Q: What does ML-r²SCAN with HSE06 band edges give for iron at the magnesium position in trigonal Al₂MgC₂ [#164] (remark: further charges may be stable)?
A: The E(0/+) - E_VBM is 0.56 eV.

Task: estimate the ML-HSE06 hybrid DFT result for a gallium interstitial in cubic zinc gallate [#227] (remark: further charges may be stable).
Answer: E(0/+) - E_VBM 4.53 eV

Task: estimate the ML-r²SCAN with HSE06 band edges result for boron at the tin position in tetragonal Sn₂Ba₃ [#96] (remark: further charges may be stable).
Answer: E(0/+) - E_VBM 0.31 eV

Q: What does ML-r²SCAN with HSE06 band edges give for magnesium at the oxygen position in triclinic SnHfO₄ [#2] (remark: further charges may be stable)?
A: The E(0/+) - E_VBM is 3.48 eV.

Q: What does ML-HSE06 hybrid DFT give for chlorine at the selenium position in orthorhombic P₄Se₉ [#29] (remark: further charges may be stable)?
A: The E(0/+) - E_VBM is 1.11 eV.

Q: What does ML-r²SCAN with HSE06 band edges give for fluorine at the tellurium position in tetragonal lanthanum oxytelluride [#139] (remark: further charges may be stable)?
A: The E(0/+) - E_VBM is 2.37 eV.

Q: What does ML-r²SCAN with HSE06 band edges give for selenium at the arsenic position in icosahedral boron arsenide (B₆As) (remark: further charges may be stable)?
A: The E(0/+) - E_VBM is 2.43 eV.

Task: estimate the ML-HSE06 hybrid DFT result for a boron interstitial in monoclinic ScB₇N₈ [#8] (remark: further charges may be stable).
Answer: E(0/+) - E_VBM 3.28 eV

Task: estimate the ML-HSE06 hybrid DFT result for silicon at the gallium position in monoclinic GaBiPt₂Ti₂ [#6] (remark: further charges may be stable).
Answer: E(0/+) - E_VBM 1.21 eV

Task: estimate the ML-DD-RSH-CAM result for a lithium interstitial in rhombohedral lithium indium oxide [#166] (remark: further charges may be stable).
Answer: E(0/+) - E_VBM 5.24 eV

Q: What does ML-HSE06 hybrid DFT give for copper at the tin position in β-tin tetraborate (remark: further charges may be stable)?
A: The E(0/+) - E_VBM is 0.15 eV.

Q: What does ML-r²SCAN+rVV10 with HSE06 band edges give for interstitial O in Sr2BeO3 [C2/c] (remark: further charges may be stable)?
A: The E(0/+) - E_VBM is 0.53 eV.

Task: estimate the ML-HSE06 hybrid DFT result for Zr on Sc's site in Sc2W3S12 [Pbcn] (remark: further charges may be stable).
Answer: E(0/+) - E_VBM 1.78 eV

Q: What does ML-HSE06 hybrid DFT give for samarium at the calcium position in triclinic TiCa₄N₄ [#2] (remark: further charges may be stable; 4f levels left out)?
A: The E(0/+) - E_VBM is 2.36 eV.

Task: estimate the ML-r²SCAN with HSE06 band edges result for antisite strontium on the yttrium sublattice in monoclinic RuYCaSrO₆ [#4] (remark: further charges may be stable).
Answer: E(0/+) - E_VBM 0.57 eV

Q: What does ML-HSE06 hybrid DFT give for Si on C's site in MgC2 [P42/mnm] (remark: further charges may be stable)?
A: The E(0/+) - E_VBM is 1.49 eV.

Task: estimate the ML-r²SCAN with HSE06 band edges result for Ga on Zn's site in Mg3ZnO4 [Cm] (remark: further charges may be stable).
Answer: E(0/+) - E_VBM 4.22 eV

Task: estimate the ML-DD-RSH-CAM result for lanthanum at the silicon position in cubic Si₃BiSeS [#199] (remark: further charges may be stable).
Answer: E(0/+) - E_VBM 0.59 eV

Q: What does ML-DD-RSH-CAM give for antisite dysprosium on the tellurium sublattice in orthorhombic Dy₃Sm₉Te₁₂N₄ [#32] (remark: further charges may be stable; 4f levels left out)?
A: The E(0/+) - E_VBM is 1.29 eV.

Q: What does ML-HSE06 hybrid DFT give for antisite sodium on the niobium sublattice in orthorhombic NbCu₂NaS₄ [#25] (remark: further charges may be stable)?
A: The E(0/+) - E_VBM is 0.40 eV.

Q: What does ML-r²SCAN with HSE06 band edges give for a nitrogen interstitial in monoclinic C₃H₁₀Br₃HgN [#14] (remark: further charges may be stable)?
A: The E(0/+) - E_VBM is 1.50 eV.

Q: What does ML-HSE06 hybrid DFT give for a vacancy on the antimony sublattice in tetragonal CdNaSb [#129] (remark: further charges may be stable)?
A: The E(0/+) - E_VBM is 0.35 eV.

Q: What does ML-DD-RSH-CAM give for hydrogen at an interstitial site in rhombohedral magnesium orthovanadate [#166] (remark: further charges may be stable)?
A: The E(0/+) - E_VBM is 2.93 eV.

Q: What does ML-r²SCAN+rVV10 with HSE06 band edges give for lanthanum at the strontium position in orthorhombic AlGaSr₂Se₅ [#36] (remark: further charges may be stable)?
A: The E(0/+) - E_VBM is 2.26 eV.

Task: estimate the ML-r²SCAN with HSE06 band edges result for samarium at the copper position in tetragonal AlInCu₂S₄ [#121] (remark: further charges may be stable; 4f levels left out).
Answer: E(0/+) - E_VBM 1.42 eV

Q: What does ML-r²SCAN+rVV10 with HSE06 band edges give for a vacancy on the hydrogen sublattice in monoclinic C₉H₇FO₄Zn [#15] (remark: further charges may be stable)?
A: The E(0/+) - E_VBM is 2.48 eV.

Q: What does ML-r²SCAN with HSE06 band edges give for Ga on La's site in LaGaO3 [I-42m] (remark: further charges may be stable)?
A: The E(0/+) - E_VBM is 0.91 eV.

Task: estimate the ML-HSE06 hybrid DFT result for interstitial N in Ca(SZrN)2 [C2/c] (remark: further charges may be stable).
Answer: E(0/+) - E_VBM 0.92 eV

Task: estimate the ML-DD-RSH-CAM result for iron at the magnesium position in monoclinic Mg₃Ba₂F₁₀ [#12] (remark: further charges may be stable).
Answer: E(0/+) - E_VBM 6.53 eV

Task: estimate the ML-HSE06 hybrid DFT result for chlorine at the oxygen position in tetragonal CaSrO₂ [#141] (remark: further charges may be stable).
Answer: E(0/+) - E_VBM 5.07 eV

Q: What does ML-HSE06 hybrid DFT give for a phosphorus interstitial in hexagonal indium phosphide [#186] (remark: further charges may be stable)?
A: The E(0/+) - E_VBM is 0.73 eV.

Task: estimate the ML-r²SCAN with HSE06 band edges result for holmium at the barium position in hexagonal Ba₃BO₃As [#194] (remark: further charges may be stable; 4f levels left out).
Answer: E(0/+) - E_VBM 2.15 eV